Machine-learning estimates, not calculations

We ran surrogate r²SCAN+rVV10 on cubic NiAl(111)/rhombohedral Th3N4(01-15) (remark: this method failed a lab check: work of separation) and found that its ideal work of separation is 2.2 J m-2.
We ran surrogate r²SCAN+rVV10 on CsCl-type TiRe(110)/orthorhombic Cu2GeTe3(010) and found that its ideal work of separation is 2.5 J m-2.
When tetragonal TiAl(110)/tetragonal V3B2(110) is calculated with surrogate r²SCAN+rVV10, the ideal work of separation is 4.5 J m-2.
We ran surrogate r²SCAN+rVV10 on cubic HoTe(100)/orthorhombic Zn2SnO4(001) [spinel (100)] (remark: this method failed a lab check: work of separation) and found that its ideal work of separation is 2 J m-2.
We ran surrogate r²SCAN+rVV10 on orthorhombic ScSi(010)/Cu3Au-type VIr3(100) and found that its ideal work of separation is 4.8 J m-2.
We ran surrogate r²SCAN+rVV10 on hexagonal MoP(10-11)/cubic Sc3InN(111) and found that its ideal work of separation is 3.5 J m-2.
When the Sc(0001)/Na2O(111) (antifluorite type) interface is calculated with surrogate r²SCAN+rVV10 (remark: this method failed a lab check: a work of adhesion's change between two substrates), the ideal work of separation is 0.6 J m-2.
We ran surrogate r²SCAN+rVV10 on face-centered cubic Au(100)/cubic K2Pt(111) (remark: this method failed a lab check: work of separation) and found that its ideal work of separation is 1.1 J m-2.